Machine-learning estimates, not calculations

## monoclinic CuAl (001) on top of orthorhombic PtGeSe (100)
estimated r2SCAN+rVV10 results
remark: this method failed a lab check: work of separation
separation work: 1.9 J/m2

## orthorhombic PtGe (001) on top of tetragonal ZnGeAs2 (100)
estimated r2SCAN+rVV10 results
remark: this method failed a lab check: work of separation
separation work: 1.5 J/m2

## orthorhombic Cu3Al (021) on top of cubic Pd3Sn (100)
estimated r2SCAN+rVV10 results
separation work: 3.5 J/m2

## P63/mmc Mg(10-10) on Fm-3m SrF2(111)
estimated r2SCAN+rVV10 results
remark: this method failed a lab check: work of separation
separation work: 0.4 J/m2

## Fm-3m Pt(111) on I4/mcm Ni2B(110)
estimated r2SCAN+rVV10 results
separation work: 4.2 J/m2

## tetragonal CoPt (001) on top of hexagonal NbSi2 (10-10)
estimated r2SCAN+rVV10 results
separation work: 4.6 J/m2

## cubic SrTl (111) on top of cubic NiSi2 (111)
estimated r2SCAN+rVV10 results
separation work: 1.6 J/m2

## P63/mmc Ti3Al(0001) on R-3 In6WO12(0001)
estimated r2SCAN+rVV10 results
remark: this method failed a lab check: work of separation
separation work: 3.6 J/m2